Estimates, from a fitted model

For each compound: ML-estimated band gap [eV]; ML-estimated highest phonon frequency [wavenumbers]
Sr$_2$S$_3$: 2.6, 394
InY$_3$S$_6$: 2.3, 358
Cs2Ge3(SbS5)2: 2.5, 444
GeO$_3$Se: 4.4, 816
ScRbTe$_3$O$_8$: 3.8, 803
Mg$_{0.72}$Mn$_{0.28}$SiN$_2$: 4.4, 988
ScYbMg$_3$Se$_6$: 2.0, 306
K$_2$Pb$_3$C$_3$O$_9$H$_{0.2}$F$_{1.8}$: 4.3, 1649
Na4Mo0.95Nb0.05O5: 3.2, 751
orthorhombic Mn$_2$MgO$_3$ (Pmmn, no. 59): 4.2, 457
MgDy$_2$Se$_4$: 2.5, 248
Sr$_2$Ni$_{0.07}$Zn$_{0.93}$TeO$_6$: 4.1, 763
Cu2Zn0.69Cd0.31SnS4: 1.4, 358
Sr2FeNbO6: 2.1, 809
Eu$_{1.78}$Pr$_{0.05}$Ta$_{15}$O$_{32}$: 0.27, 792
Mg$_4$CrV$_2$N$_7$: 1.6, 869
MgP$_2$O$_6$ (magnesium metaphosphate): 8.5, 1255
cubic ZrK$_2$Br$_2$Cl$_4$ (Fm$\bar{3}$m, no. 225): 3.7, 321
IrS$_{1.96}$Se$_{0.04}$: 0.9, 455
orthorhombic Ca$_2$Sn$_{0.9}$Si$_{0.1}$ (Pnma, no. 62): 0.9, 229
CsBi0.9Sc0.1S2: 1.3, 324
In0.14Al0.86P: 2.4, 458
In$_3$ScS$_6$: 1.6, 361
Ni$_{0.05}$Ta$_{0.95}$Se$_4$: 0.78, 283